Rough figures, taken from calculations and perturbed at random

4H-SiC, O_C-Sc_Si complex by approximate HSE06 -> defect-pair binding energy for O_C(+2) + Sc_Si(-1) → O_C–Sc_Si(+1) 2.55 eV
HfZrO4 in Pc, complex of La at a Hf site and a W_Hf substitution, an ordered alloy by approximate HSE06 -> reaction energy gain for La_Hf(-1) + W_Hf(0) → La_Hf–W_Hf(-1) -0.15 eV
α-quartz SiO2, B_Si-Li_i complex by approximate HSE06 -> binding energy (attraction positive) for B_Si(0) + Li_i(+1) → B_Si–Li_i(+1) 0.4 eV
bulk hexagonal BN, Be_B-H_i complex by approximate HSE06 -> neutral-state association energy 4.83 eV